Machine-learning estimates, not calculations

## diamond cubic Si (space group Fd-3m), Re on Si's site next to Se on Si's site
ML-predicted DFT-HSE06 results
association energy ((Re_Si–Se_Si)⁰ formed from Re_Si⁰ + Se_Si⁰, energy released on pairing): 1.35 eV

## β-Ga2O3 (space group No. 12), complex of a substitutional Mo impurity at the Ga site and a substitutional Ti impurity at the Ga site
ML-estimated DFT-HSE06 results
association energy ((Mo_Ga–Ti_Ga)³⁺ formed from Mo_Ga²⁺ + Ti_Ga¹⁺, energy released on pairing): -0.69 eV

## bixbyite In2O3 (space group No. 206), complex of a substitutional C impurity at the In site and a substitutional Lu impurity at the In site
estimated DFT-HSE06 results
association energy (Fermi energy at the conduction band edge, energy released on pairing): 0.36 eV

## CaF2 (space group Fm-3m), interstitial C next to interstitial H
ML-estimated DFT-HSE06 results
association energy (neutral pair from neutral constituents, energy released on pairing): 2.61 eV

## α-quartz SiO2 (space group No. 154), complex of a substitutional Hf impurity at the Si site and Fe in an interstitial position
surrogate DFT-HSE06 results
association energy (neutral pair from neutral constituents, energy released on pairing): 0.47 eV

## zinc-blende InP, complex of a substitutional Ta impurity at the In site and a P vacancy
surrogate DFT-HSE06 results
association energy ((Ta_In–V_P)⁰ formed from Ta_In¹⁺ + V_P¹⁻, energy released on pairing): 1.01 eV

## HfZrO4 (space group No. 7), complex of a substitutional C impurity at the Hf site and a substitutional In impurity at the Hf site, alloy with ordered site occupancy
ML-DFT-HSE06 results
association energy ((C_Hf–In_Hf)¹⁺ formed from C_Hf²⁺ + In_Hf¹⁻, energy released on pairing): 0.83 eV

## sapphire (Al2O3), complex of a substitutional La impurity at the Al site and a substitutional P impurity at the Al site
surrogate DFT-HSE06 results
association energy (Fermi energy at the conduction band edge, energy released on pairing): 1.14 eV

## 4H-SiC (space group P63mc), Mg on Si's site next to S on C's site
ML-DFT-HSE06 results
association energy (neutral pair from neutral constituents, energy released on pairing): 6.18 eV

## ZnTe (space group F-43m), Li on Zn's site next to P on Zn's site
ML-predicted DFT-HSE06 results
association energy (neutral pair from neutral constituents, energy released on pairing): 1.74 eV

## wurtzite BeO (space group P63mc), C on O's site next to interstitial H
ML-DFT-HSE06 results
association energy (neutral pair from neutral constituents, energy released on pairing): 5.61 eV

## fluorite CeO2, complex of Cl in an interstitial position and Co in an interstitial position
surrogate DFT-HSE06 results
association energy (neutral pair from neutral constituents, energy released on pairing): 1.12 eV

## w-AlN, complex of a substitutional Mo impurity at the Al site and a substitutional O impurity at the N site
ML-DFT-HSE06 results
association energy (Fermi energy at mid-gap, energy released on pairing): -0.18 eV

## wurtzite ZnO (space group No. 186), complex of a substitutional Ti impurity at the Zn site and Fe in an interstitial position
ML-estimated DFT-HSE06 results
association energy ((Ti_Zn–Fe_i)³⁺ formed from Ti_Zn²⁺ + Fe_i¹⁺, energy released on pairing): -1.09 eV

## zinc-blende SiGe (space group F-43m), Al on Si's site next to As on Si's site, an ordered alloy
ML-estimated DFT-HSE06 results
association energy (neutral pair from neutral constituents, energy released on pairing): 1.4 eV

## cubic diamond (C), complex of Bi at a substitutional site and Zn at a substitutional site
estimated DFT-HSE06 results
association energy (Fermi energy at the valence band edge, energy released on pairing): 3.28 eV

## Si2N2O (space group Cmc21), C on N's site next to Fe on Si's site
ML-estimated DFT-HSE06 results
association energy (Fermi energy at mid-gap, energy released on pairing): -0.4 eV

## monoclinic ZrO2 (space group No. 14), complex of a substitutional P impurity at the O site and Ni in an interstitial position
ML-predicted DFT-HSE06 results
association energy (neutral pair from neutral constituents, energy released on pairing): 1.87 eV

## MgO (space group No. 225), complex of a substitutional Ge impurity at the Mg site and an O vacancy
ML-predicted DFT-HSE06 results
association energy ((Ge_Mg–V_O)⁴⁺ formed from Ge_Mg²⁺ + V_O²⁺, energy released on pairing): -1.61 eV

## rutile SnO2 (space group P42/mnm), interstitial Co next to interstitial Cu
surrogate DFT-HSE06 results
association energy (neutral pair from neutral constituents, energy released on pairing): 0.2 eV

## cubic CdTe, complex of a substitutional Ag impurity at the Cd site and a substitutional Mo impurity at the Cd site
estimated DFT-HSE06 results
association energy ((Ag_Cd–Mo_Cd)¹⁻ formed from Ag_Cd¹⁻ + Mo_Cd⁰, energy released on pairing): 0.03 eV

## beta-Si3N4, complex of a substitutional Sr impurity at the Si site and a substitutional Zr impurity at the Si site
estimated DFT-HSE06 results
association energy ((Sr_Si–Zr_Si)²⁻ formed from Sr_Si²⁻ + Zr_Si⁰, energy released on pairing): 0.3 eV

## rhombohedral LaAlO3, complex of a substitutional As impurity at the O site and a La vacancy
ML-DFT-HSE06 results
association energy (Fermi energy at the conduction band edge, energy released on pairing): 0.09 eV

## hexagonal GaN, complex of a substitutional Hf impurity at the Ga site and Li in an interstitial position
surrogate DFT-HSE06 results
association energy ((Hf_Ga–Li_i)²⁺ formed from Hf_Ga¹⁺ + Li_i¹⁺, energy released on pairing): -0.39 eV